Surrogate-model predictions

Within ML-estimated HSE06, substitutional potassium on the silicon sublattice beside a boron atom occupying a silicon site in alpha-quartz SiO2 [P3221] is found to have a binding energy (positive if they attract) (B_Si(-1) + K_Si(-2) → B_Si–K_Si(-3)) of 0.11 eV.
A Hf_i interstitial beside substitutional Al on the Hf sublattice in monoclinic HfO2 was studied in ML-HSE06 (remark: shallow levels aren't counted), where its +2/+1 level relative to the VBM equals 4 eV.